{"formula": "In₀.₃₁₂₅Ga₀.₆₈₇₅As₀.₁₂₅Sb₀.₈₇₅/Ga₀.₈₇₅Al₀.₁₂₅As, coherently strained to (001)-oriented InP", "xc": "ML-HSE06+SOC", "remark": "this method failed a lab check", "VBM of the first layer relative to the second layer [eV]": 0.77}
{"formula": "Zn₀.₄₃₇₅Cd₀.₅₆₂₅Se₀.₆₂₅Te₀.₃₇₅/CdSe, coherently strained to (001)-oriented MgTe", "xc": "ML-HSE06+SOC", "remark": "this method failed a lab check", "VBM of the first layer relative to the second layer [eV]": 0.37}